Cr3Ga on Ga2AsSb(110) by ML-r²SCAN with HSE06 band edges (remark: this method failed a lab check) -> φ_Bn 0.08 eV
Sr5Ge3/AlN(0001) metal-semiconductor junction by ML-r²SCAN with HSE06 band edges (remark: this method failed a lab check) -> φ_Bn 1.87 eV
Au2Ga/Si(110) metal-semiconductor junction, with segregated O by ML-r²SCAN with HSE06 band edges (remark: this method failed a lab check) -> φ_Bn 0.70 eV
V3Pd on 4H-SiC(000-1) by ML-r²SCAN with HSE06 band edges (remark: this method failed a lab check) -> φ_Bn 1.23 eV